# Machine-learning estimates (not calculations)

MnVH4 (space group P2), neutral hydrogen monovacancy (v_H), H-rich; ML-DFT-r2SCAN; E_form: 0.56 eV
Ca2Cr4Si3C3 (space group R3m); ML-DFT-r2SCAN; intraband plasma frequency: 1.70 eV
Fm-3m Al (110) on top of Ibam Ba2ZnAs2 (010); ML-r²SCAN+rVV10 with HSE06 band edges (remark: this method failed a lab check); n-type barrier height: 0.28 eV
CdTh5Te4(100) surface (space group P4/mmm); ML-DFT-r2SCAN; workfunction: 3.22 eV
Ba3SrS4 (space group Cmmm); ML-r²SCAN and r²SCAN+rVV10; optical permittivity ε_opt: 4.41
La2Cu8P2O17 (space group P63); ML-r²SCAN+rVV10; effective mass of holes: 9.3 mₑ
Mg25.2Y14.6Si4.4O55.8 glass; ML-DFT-HSE06 (remark: a learned potential made the glass); estimated band gap including tail states: 4.82 eV
amorphous Sb18S59Te23; an ML model of a learned potential; ρ: 4.06 g cm⁻³
TiWN3(130) surface (space group Cmcm); ML-RPBE; H adsorption energy (RPBE): -0.54 eV
Ta2O5 (space group Cm); ML-r²SCAN+U; effective mass of holes: 3.3 mₑ
Sr2TaN3(010) surface (space group C2/c); ML-r²SCAN+rVV10; VBM depth below vacuum: 2.55 eV
NaIrF5 (space group C2/c); ML-r²SCAN and HSE06; static k value: 4.41
Na2WSe4O12 (space group C2/c), at a temperature of 300 K; ML-DFT-r2SCAN; kL (no isotope scattering): 1.08 W/mK
Ca (111) on a BeO (10−10) substrate; ML-r²SCAN+rVV10 (remark: this method failed a lab check); work of separation: 0.68 J m⁻²
Li14Pt5B10N10(0001) surface (space group R-3m); ML-r²SCAN+D4; workfunction: 4.58 eV
BaCaMn2O6 (space group P6_3/mmc); ML-r²SCAN+U; estimated Eg: 2.25 eV